Machine-learning estimates, not calculations

ML-r²SCAN+rVV10 gives the tetragonal W5Si3(101)/orthorhombic Co2Si(001) interface a work per unit area to separate the interface into two free surfaces of 4.36 J/m².
ML-r²SCAN+rVV10 predicts that P213 CoSi(100) on P-31m Ta2N(0001) has a work per unit area to separate the interface into two free surfaces of 4.86 J/m².
ML-r²SCAN+rVV10 predicts that the δ-NbN(100)/marcasite-type OsSb2(101) interface (remark: this method failed a lab check: work of separation) has a work per unit area to separate the interface into two free surfaces of 2.1 J/m².
ML-r²SCAN+rVV10 predicts that Ta(110) on a V-terminated V3Si(111) (A15 structure) substrate (remark: this method has passed no lab check, and failed one on pairs that react) has a reversible work per unit area to separate the interface into two free surfaces of 4.62 J/m².
ML-r²SCAN+rVV10 gives P6222 NbGe2(10-10) on P63/mmc Ru(10-11) a work per unit area to separate the interface into two free surfaces of 4.45 J/m².
ML-r²SCAN+rVV10 gives the C15 YRh2(111)/body-centered tetragonal In(101) interface a work per unit area to separate the interface into two free surfaces of 2.91 J/m².
ML-r²SCAN+rVV10 predicts that the cubic HfRu(110)/α-Mg3Sb2(0001) interface (remark: this method failed a lab check: work of separation) has a work per unit area to separate the interface into two free surfaces of 1.97 J/m².
ML-r²SCAN+rVV10 gives the tetragonal MnPd(110)/hexagonal Nd(0001) interface a work per unit area to separate the interface into two free surfaces of 2.57 J/m².